Rough figures, taken from calculations and perturbed at random

alpha-quartz GeO2 in P3121, P on Ge's site next to Y on Ge's site
functional: approximate HSE06
transition level ε(0/+) measured from the VBM: 0.7 eV

cubic yttrium oxide in Ia-3, cubic, Y-site Zr complexed with the O self-interstitial
functional: approximate HSE06
association energy for neutral defects (positive means attraction): 3.07 eV

orthorhombic disilicon dinitride oxide, interstitial K (K_i) diffusion, q = +1
functional: approximate r2SCAN
barrier to migration in the [0 0 1] direction: 1.45 eV

m-hafnium oxide, O-site S complexed with Hf-site Sn
functional: approximate HSE06
remark: a level of S_O–Sn_Hf may be missing
association energy for neutral defects (positive means attraction): 0.23 eV

wurtzite ZnO in P63mc, Al on Zn's site next to F on O's site
functional: approximate HSE06
association energy for neutral defects (positive means attraction): -0.86 eV

bixbyite In2O3 in Ia-3, Ga on In's site next to interstitial H
functional: approximate HSE06
association energy for neutral defects (positive means attraction): 0.37 eV

Si (silicon), In at a substitutional site complexed with Zn at a substitutional site
functional: approximate HSE06
association energy for (In_Si–Zn_Si)× formed from In_Si× + Zn_Si× (positive means attraction): 1.4 eV

monoclinic zirconia in P21/c, monoclinic, Zr-site Ca complexed with the H interstitial
functional: approximate HSE06
remark: the host may rearrange around Ca_Zr(0)
association energy for neutral defects (positive means attraction): 4.4 eV

GaSb (gallium antimonide), Ga-vacancy-assisted migration of Ga-site Zn, q = -4
functional: approximate r2SCAN
remark: The guest and the vacancy have formal charges of one sign, so they may repel, and be kept together only by the definition
migration barrier for 3D percolation: 1.53 eV

ZrSiO4 in I41/amd, N on O's site
functional: approximate HSE06
remark: the host may rearrange around N_O(+4)
transition level ε(2+/4+) measured from the VBM: 1.1 eV

zinc-blende GaAs in F-43m, Si on As's site next to a vacancy of As
functional: approximate HSE06
transition level ε(0/2+) measured from the VBM: -0.25 eV

2H-MoS2 in P63/mmc, F on S's site next to Re on Mo's site
functional: approximate HSE06
transition level ε(0/+) measured from the VBM: 0.82 eV

4H-SiC in P63mc, O on C's site next to interstitial N
functional: approximate HSE06
remark: O_C–N_i(+1) can rearrange into a lower defect; O_C–N_i can rearrange into a lower defect; N_i can rearrange into a lower defect
association energy for (O_C–N_i)• formed from O_C•• + N_i′ (positive means attraction): 3.01 eV

monoclinic gallium oxide, Ga-site Ca complexed with Ga-site Zr
functional: approximate HSE06
association energy for neutral defects (positive means attraction): 4.23 eV

HfSiO4 in I41/amd, Zn migration by the interstitial mechanism, zircon-type, charge +2
functional: approximate r2SCAN
barrier to migration in the [0 0 1] direction: 0.05 eV

AlN (aluminum nitride), Al-site Zn complexed with the H interstitial
functional: approximate HSE06
association energy for (Zn_Al–H_i)′′ formed from Zn_Al′ + H_i′ (positive means attraction): -0.05 eV

diamond-cubic carbon, interstitial La (La_i) diffusion, q = +3
functional: approximate HSE06
remark: In r2SCAN, with 2 unpaired electrons, a form that isn't compact lies up to 1.6 eV below the one that the barrier counts from
migration barrier for 3D percolation: 2.39 eV

fluorite-type calcium fluoride, interstitial Cu (Cu_i) diffusion, q = +1
functional: approximate r2SCAN
migration barrier for 3D percolation: 1.49 eV

α-quartz silica, Si-site As complexed with Si-site Sn
functional: approximate HSE06
remark: the host may rearrange around As_Si–Sn_Si(-1)
transition level ε(−/+) measured from the VBM: 4.2 eV

hexagonal boron nitride, interstitial Ag (Ag_i) diffusion, q = +1
functional: approximate r2SCAN
migration energy in the (0 0 1) plane: 0.09 eV

wurtzite GaN in P63mc, Mg on Ga's site next to a vacancy of N
functional: approximate HSE06
association energy for (Mg_Ga–V_N)× formed from Mg_Ga′ + V_N• (positive means attraction): 1.13 eV

ordered Hf0.5Zr0.5O2 in Pc, monoclinic, Hf-site Ti complexed with the H interstitial, ordered alloy
functional: approximate HSE06
association energy for (Ti_Hf–H_i)•• formed from Ti_Hf• + H_i• (positive means attraction): 0.21 eV

InP (indium phosphide), P-site Se complexed with an In vacancy
functional: approximate HSE06
remark: Se_P–v_In(+1) can rearrange into a lower defect; Se_P–v_In can rearrange into a lower defect; v_In(0) can rearrange into a lower defect; the host may rearrange around v_In(0); v_In can rearrange into a lower defect
association energy for (Se_P–V_In)• formed from Se_P• + V_In× (positive means attraction): 0.76 eV

CuAu-type In0.5Ga0.5As, As-site Te complexed with the H interstitial, ordered alloy
functional: approximate HSE06
remark: the host may rearrange around Te_As–H_i(0)
association energy for (Te_As–H_i)× formed from Te_As• + H_i• + 2 e⁻ (positive means attraction): 0.81 eV

2H-tungsten disulfide in P63/mmc, hexagonal, W-site Mo complexed with a S vacancy
functional: approximate HSE06
association energy for p-type limit, E_F = E_v (positive means attraction): 0.18 eV

tetragonal strontium titanate, interstitial Cu (Cu_i) diffusion, q = +1
functional: approximate r2SCAN
migration barrier for 3D percolation: 1.04 eV

zinc blende boron arsenide, As-site C complexed with a B vacancy
functional: approximate HSE06
association energy for (C_As–V_B)× formed from C_As′ + V_B× + h⁺ (positive means attraction): 1.03 eV

TiO2 in P42/mnm, P migration by the interstitial mechanism, rutile, charge +5
functional: approximate r2SCAN
remark: In r2SCAN a form with the displaced host atom further from the guest, or the host further rearranged, lies up to 0.5 eV below the lowest compact form
barrier to migration in the [0 0 1] direction: 0.54 eV

rutile tin dioxide, Sn-vacancy-assisted migration of Sn-site Sr, q = -6
functional: approximate r2SCAN
remark: The guest and the vacancy have formal charges of one sign, so they may repel, and be kept together only by the definition
migration barrier for 3D percolation: 2.4 eV

α-alumina, O-site F complexed with Al-site Hf
functional: approximate HSE06
transition level ε(−/0) measured from the VBM: 6.4 eV

CdTe (cadmium telluride), interstitial Ti (Ti_i) diffusion, q = +1, unpaired electrons: 3
functional: approximate r2SCAN
remark: The search reached its limit of time before it had tried every likely hop, so a lower path is likelier than usual
migration barrier for 3D percolation: 0.5 eV

InGaZnO4 in P2/m, Pt migration by the interstitial mechanism, ordered crystalline, charge +2
functional: approximate HSE06
barrier to migration in the [0 1 0] direction: 2.62 eV